# ML estimates for possibly hypothetical materials (not simulated directly)

Q: What does ML-r2SCAN+rVV10 shifted to the HSE06 gap give for C22H29GaO4 (space group P1)?
A: The n(589 nm) is 1.7.

Q: What does ML-r2SCAN meta-GGA give for ZnV₁₁ intermetallic (space group Cmmm, #65)?
A: The elastic stiffness C11 is 215 GPa.

Task: estimate the ML-HSE06 hybrid DFT result for Ca6N2S3 (space group R-3c).
Answer: birefringence δ 0.02

Task: estimate the ML-r2SCAN meta-GGA result for Cu₉Si₂O₈(NO₃) (space group P1, #1).
Answer: predicted minimum direct band gap 0.5 eV

Q: What does ML-r2SCAN meta-GGA give for Hf2TiAl3 (space group P4/mmm)?
A: The total DOS at the Fermi energy is 0.6 per eV per atom.

Task: estimate the ML-r2SCAN+rVV10 result for Gd2AlO3ClF2 (space group P1).
Answer: magnetic polarization J 0.01 T

Task: estimate the ML-r2SCAN+rVV10 result for Pnma CaH2(001) on Fm-3m CaO(100).
Answer: interfacial dipole energy 0.8 eV

Task: estimate the ML-r2SCAN meta-GGA result for Ti₃Ni₂Ga₃ intermetallic (space group P6̄2m, #189).
Answer: elastic stiffness C33 204 GPa

Q: What does ML-r2SCAN meta-GGA give for TiZn2 (space group Fd-3m)?
A: The intensity reflection coefficient at 633 nm is 57 %.

Q: What does ML-r2SCAN meta-GGA give for CaZn₅ intermetallic (space group Pnma, #62)?
A: The imaginary part of the dielectric constant due to interband transitions at 0.75 eV is 47.

Q: What does ML-r2SCAN meta-GGA give for Nb2WMo8 (space group C2/m)?
A: The Pugh's ductility index (B/G) is 2.2.

Q: What does ML-r2SCAN meta-GGA give for Cd₇SiCr₂₂F₄₀ (space group Cm, #8)?
A: The cohesive energy is 4.1 eV/atom.

Q: What does ML-r2SCAN+U give for SrRhF₅ (strontium rhodium fluoride) (space group C2/c, #15)?
A: The universal anisotropy factor AU is 9.

Task: estimate the ML-DD-r2SCANH with spin-orbit coupling result for Ra₃WO₆ (radium tungsten oxide) (space group P6₃/m, #176).
Answer: energy by which the lowest direct gap exceeds the band gap with the DD-r2SCANH functional 0.05 eV

Q: What does ML-r2SCAN+rVV10 shifted to the HSE06 gap give for CdCu₃Pb₁₂F₃₂ (cadmium copper lead fluoride) (space group Cc, #9)?
A: The direct absorption onset at α = 10 μm⁻¹ is 6.0 eV.

Task: estimate the ML-r2SCAN meta-GGA result for BaUNi₂P₂ (barium uranium nickel phosphide) (space group P3̄m1, #164).
Answer: imaginary part of the dielectric constant due to interband transitions at 2 eV 13

Q: What does ML-r2SCAN meta-GGA give for Ba5Ga2Ge3Sn (space group P-6m2)?
A: The Pugh's ductility index (B/G) is 1.6.

Q: What does ML-r2SCAN+U give for Fe6AsPO12 (space group P21)?
A: The energy offset ΔE to the next same-spin valence band is 0.01 eV.

Q: What does ML-r2SCAN+rVV10 give for Ac₄NbTe₃ (actinium niobium telluride) (space group Cmmm, #65)?
A: The elastic stiffness C11 is 86 GPa.

Q: What does ML-r2SCAN+SOC give for CsRbLa₃SbF₁₄ (space group P2₁/m, #11)?
A: The band gap Eg including spin-orbit coupling (r2SCAN) is 5.2 eV.

Q: What does ML-r2SCAN meta-GGA give for Zr₃₅Ga₇Ni₂₈Pd₃Pt₇ (space group R3, #146)?
A: The mean phonon frequency is 154 1/cm.

Task: estimate the ML-r2SCAN meta-GGA result for VPd6Cd (space group P4/mmm).
Answer: cohesive energy 4.1 eV/atom

Task: estimate the ML-r2SCAN+rVV10 shifted to the HSE06 gap result for Fe₃Se₄S₂ (space group Pm, #6).
Answer: long-wavelength limit of the optical refractive index n∞ 3.7

Task: estimate the ML-r2SCAN+rVV10 shifted to the HSE06 gap result for C₂₂H₈F₈ (space group P1̄, #2).
Answer: direct absorption coefficient at 589 nm 0 per μm

Q: What does ML-r2SCAN meta-GGA give for Ca₂V₃₃Cr₃Cu₅Si₅ (space group Pmmm, #47)?
A: The width of the energy range where the principal components of Re ε differ in sign is 0.00 eV.

Task: estimate the ML-r2SCAN meta-GGA result for LaRu4P12 (space group Im-3).
Answer: longitudinal sound velocity 7.5 km/s

Q: What does ML-r2SCAN meta-GGA give for TaWFe₄ intermetallic (space group P3̄m1, #164)?
A: The resistivity–mean free path product (ρλ) is 16 ×10⁻¹⁶ Ω m².

Task: estimate the ML-r2SCAN+rVV10 result for FeNi₃ (111) (Pm3̄m)/CdAs₂O₆ (101̄0) (P3̄1m).
Answer: shortest interfacial contact distance 1.9 Å

Task: estimate the ML-r2SCAN meta-GGA result for Ti₁₀Zn₈Ni₄Pt₅Au (space group P1̄, #2).
Answer: total DOS at the Fermi energy 0.50 per eV per atom

Task: estimate the ML-r2SCAN+rVV10 shifted to the HSE06 gap result for C20H32Ag2N6O6P2 (space group P-1).
Answer: predicted absorption edge offset above Eg 0.10 eV

Q: What does ML-r2SCAN meta-GGA give for Fe₃In intermetallic (space group Pm3̄m, #221)?
A: The reflectance at the local minimum of the reflection spectrum is 45 %.

Task: estimate the ML-r2SCAN meta-GGA result for ScRh2Ge3 (space group P6/mmm).
Answer: avg. Im ε_inter for λ from 800 to 2500 nm 26